Machine-learning estimates, not calculations

With surrogate r2SCAN+rVV10, we obtain for A15 Nb3Au (100)/cementite-type Cr3C (011) a work of separation of 4.83 J m-2. With surrogate r2SCAN+rVV10, we obtain for orthorhombic YFeO3 (110)/tetragonal MgF2 (101) a work of separation of 1.5 J m-2. With surrogate r2SCAN+rVV10, we obtain for cubic ZrIr3 (100)/hexagonal Ta2GaC (0001) a work of separation of 6.92 J m-2. With surrogate r2SCAN+rVV10, we obtain for fluorite-type NiSi2 (111)/hexagonal Al5C3N (0001) (remark: this method failed a lab check: work of separation) a work of separation of 0.99 J m-2. With surrogate r2SCAN+rVV10, we obtain for cubic RbCaF3 (110)/rhombohedral TlSbTe2 (10-14) a work of separation of 0.38 J m-2. Calculations on CsCl-type ThTe (110)/cubic LaPt2 (110) with surrogate r2SCAN+rVV10 yield a work of separation of 2.78 J m-2. With surrogate r2SCAN+rVV10, we obtain for Pt (001)/Mg-terminated KMgF3 (001) (remark: this method failed a lab check: a work of adhesion's change between two substrates) a work of separation of 0.55 J m-2. Calculations on cubic V3Sn (111)/cubic Rb2PbCl6 (111) with surrogate r2SCAN+rVV10 (remark: this method failed a lab check: work of separation) yield a work of separation of 2.62 J m-2. Calculations on bcc V (111)/rhombohedral B (01-12) with surrogate r2SCAN+rVV10 (remark: this method failed a lab check: work of separation) yield a work of separation of 5.54 J m-2. With surrogate r2SCAN+rVV10, we obtain for Cmc21 WP2(010) on Pnma TiSi(001) a work of separation of 1.79 J m-2. With surrogate r2SCAN+rVV10, we obtain for Pnma LaInO3(100) on Pnma CaSnO3(001) a work of separation of 2.71 J m-2. Calculations on chalcopyrite MgGeAs2 (001)/tetragonal Ba4As2O (001) with surrogate r2SCAN+rVV10 yield a work of separation of 1.12 J m-2. Calculations on Nb (110)/MoC (10−10) with surrogate r2SCAN+rVV10 (remark: this method has passed no lab check, and failed one on pairs that react) yield a work of separation of 5.99 J m-2. Calculations on tetragonal BaNb4O6 (001)/TiO2 (100) [P4_2/mnm] with surrogate r2SCAN+rVV10 (remark: this method failed a lab check: work of separation) yield a work of separation of 1.22 J m-2. Calculations on Pd(001) on LiTaO3(11−20) (lithium niobate structure) with surrogate r2SCAN+rVV10 (remark: this method failed a lab check: a work of adhesion's change between two substrates) yield a work of separation of 1.12 J m-2. Calculations on spinel MgSc2S4 (100)/orthorhombic Y3TaO7 (010) with surrogate r2SCAN+rVV10 yield a work of separation of 1.93 J m-2.